Estimated by a model fitted to DFT

## V (110) (Im-3m) on a PtS2 (0001) (P-3m1) substrate
ML-predicted r2SCAN+rVV10 results
remark: this method failed a lab check: work of separation
ideal work of separation: 2.93 J/m²

## MgB2 (10-11) (P6/mmm) on a BaNb4O6 (001) (P4/mmm) substrate
ML-predicted r2SCAN+rVV10 results
ideal work of separation: 1.31 J/m²

## Bi2Ru2O7 (100) (Fd-3m) on a B6O (01-12) (R-3m) substrate
ML-predicted r2SCAN+rVV10 results
remark: this method failed a lab check: work of separation
ideal work of separation: 3.63 J/m²

## SiO2 (001) (P4_12_12) on a Ge3N4 (10-10) (P31c) substrate
ML-predicted r2SCAN+rVV10 results
ideal work of separation: 1.86 J/m²